Machine-learning estimates, not calculations

quartz (silicon dioxide) (P3$_2$21, no. 154), (O$_{\mathrm{i}}$–Sc$_{\mathrm{Si}}$) defect complex | estimated HSE | association energy for neutral pair from neutral constituents (> 0 is attractive): 1.89 eV
tetragonal rutile stannic oxide, (H$_{\mathrm{i}}$–Mg$_{\mathrm{Sn}}$) defect complex | ML-estimated HSE (remark: shallow levels aren't counted) | ε(1+/0) − E$_v$: 0.65 eV
AlN (aluminum nitride), (Mn$_{\mathrm{Al}}$–Fe$_{\mathrm{Al}}$) defect complex | surrogate HSE | association energy for neutral pair from neutral constituents (> 0 is attractive): 0.23 eV
ZnSe (zinc(II) selenide), (Cl$_{\mathrm{i}}$–W$_{\mathrm{Zn}}$) defect complex | ML-HSE | association energy for W$_{\mathrm{Zn}}^{2+}$ + Cl$_{\mathrm{i}}^{1-}$ -> (W$_{\mathrm{Zn}}$-Cl$_{\mathrm{i}}$)$^{1+}$ (> 0 is attractive): 1.18 eV
GaN (gallium(III) nitride), (Fe$_{\mathrm{i}}$–Be$_{\mathrm{i}}$) defect complex | surrogate HSE | association energy for Fermi energy at the valence band edge (> 0 is attractive): -1.57 eV
monoclinic InGaZnO$_4$ (IGZO) (P2/m, no. 10), (V$_{\mathrm{Ga}}$–Te$_{\mathrm{O}}$) defect complex, ordered mixed crystal | ML-HSE (remark: shallow levels aren't counted) | ε(0/1−) − E$_v$: 2.17 eV
zinc-blende SiGe (F-43m, no. 216), (Sb$_{\mathrm{Si}}$–Ru$_{\mathrm{Si}}$) defect complex, ordered mixed crystal | ML-predicted HSE (remark: shallow levels aren't counted) | ε(1+/0) − E$_v$: 0.67 eV
bixbyite yttria, (Na$_{\mathrm{i}}$–Al$_{\mathrm{Y}}$) defect complex | surrogate HSE | association energy for Al$_{\mathrm{Y}}^{0}$ + Na$_{\mathrm{i}}^{1+}$ -> (Al$_{\mathrm{Y}}$-Na$_{\mathrm{i}}$)$^{1+}$ (> 0 is attractive): 0.52 eV
YOF (R-3m), Fe migration by the vacancy mechanism, rhombohedral, on Y's site, paired with a vacancy of Y, charge -3 | ML-estimated r²SCAN | migration barrier: 3 eV
zinc-blende GaAs (F-43m), Ca on Ga's site next to a vacancy of As | estimated HSE (remark: shallow levels aren't counted) | E$_c$ − ε(2+/0): 1.12 eV
Si (silicon), vanadium interstitial neighboring a substitutional Sb atom | estimated HSE (remark: shallow levels aren't counted) | E$_c$ − ε(1+/0): 0.19 eV
cuprite copper(I) oxide, (V$_{\mathrm{Cu}}$–Y$_{\mathrm{Cu}}$) defect complex | surrogate HSE | association energy for Y$_{\mathrm{Cu}}^{2+}$ + V$_{\mathrm{Cu}}^{1-}$ -> (Y$_{\mathrm{Cu}}$-V$_{\mathrm{Cu}}$)$^{1+}$ (> 0 is attractive): 1.83 eV
CuAu-I ordered InGaAs2 (P-4m2), B on Ga's site next to Na on Ga's site, an ordered alloy | estimated HSE | association energy for B$_{\mathrm{Ga}}^{0}$ + Na$_{\mathrm{Ga}}^{1-}$ -> (B$_{\mathrm{Ga}}$-Na$_{\mathrm{Ga}}$)$^{1-}$ (> 0 is attractive): 0.34 eV
monoclinic HfZrO$_4$ (HZO) (Pc, no. 7), (Ti$_{\mathrm{Hf}}$–Te$_{\mathrm{O}}$) defect complex, ordered mixed crystal | surrogate HSE | association energy for Te$_{\mathrm{O}}^{0}$ + Ti$_{\mathrm{Hf}}^{1-}$ -> (Te$_{\mathrm{O}}$-Ti$_{\mathrm{Hf}}$)$^{1-}$ (> 0 is attractive): 0.82 eV
corundum (aluminum oxide), (Ta$_{\mathrm{Al}}$–Li$_{\mathrm{Al}}$) defect complex | ML-estimated HSE | association energy for neutral pair from neutral constituents (> 0 is attractive): 10.14 eV
InP (indium(III) phosphide), (N$_{\mathrm{P}}$–Ga$_{\mathrm{P}}$) defect complex | ML-HSE | association energy for Ga$_{\mathrm{P}}^{1+}$ + N$_{\mathrm{P}}^{0}$ -> (Ga$_{\mathrm{P}}$-N$_{\mathrm{P}}$)$^{1+}$ (> 0 is attractive): 0.4 eV